The (001) surface of Y₃AlIn₅Pd₈Ru [Pmmn] was studied in ML-DFT (PBEsol), where its work function equals 4.22 eV.

The (11-21) surface of CaBaAg [P-62m] was studied in an ML model of the study of adsorption in HSE06 (starting from r2SCAN+rVV10's structures), where its adsorption energy of CO by HSE06 equals -1.19 eV.

Within ML-r2SCAN+rVV10, P₀.₅₃Si₀.₃₄Ge₀.₁₃ glass (remark: a learned potential made the glass) is found to have a formation energy of -0.07 eV/atom.

Neutral V_C in Hf₂Ta₂C₃Se₂ [P-3m1] (under carbon-rich conditions) was studied in ML-r2SCAN meta-GGA, where its formation energy equals 2.06 eV.

Within ML-r2SCAN meta-GGA, the lanthanum zirconium silicide LaZr₄Si₂ [P4₂/mnm] is found to have a predicted band gap of 0.00 eV.

Sr4ON2 [P-1] was studied in ML-r2SCANh, where its static dielectric constant equals 19.7.

The (001) surface of Sr2GeO3 [Pnma] was studied in ML-r2SCAN meta-GGA, where its ionization potential equals 3.90 eV.

Ga₃S₂ (2L) was studied in ML-r2SCAN+rVV10 (remark: this method failed a lab check), where its work of separation equals 0.317 J/m².

Within ML-r2SCAN meta-GGA, Au₇Ga intermetallic [Fm-3m] is found to have a plasma frequency of 6.77 eV.

Within ML-r2SCAN meta-GGA, the manganese gallium oxide Mn₃GaO₆ [Ia-3] (remark: without LO-TO splitting) is found to have a highest zone-center phonon of 665 cm-1.

The (110) surface of Hf₅Sc₂Ti₃As₄N₃ [P4/mmm] was studied in ML-r2SCAN meta-GGA, where its adsorption energy of H by r2SCAN equals -1.15 eV.

Within ML-HSE06 hybrid DFT, the titanium vanadium oxide Ti₂VO₆ [P4₂/mnm] is found to have an electronic permittivity of 6.32.